ML-r2SCAN meta-GGA predicts that VRbTeO6 in P-31c has an effective mass of electrons of 1.24 m_0.